ML estimates for materials that may not exist.

Formula; Space group; Theory; K0 [GPa]
Pd3Au2Sn; Cmmm; ML-r2SCAN; 158
Ga5Co3Ag6Te14; R32; ML-r²SCAN+rVV10; 46.2
Co7Ge13La6Ni24; P-31m; ML-PBEsol; 152
Ba2LaCu3Sn10Ir6; P4/mmm; ML-PBEsol; 109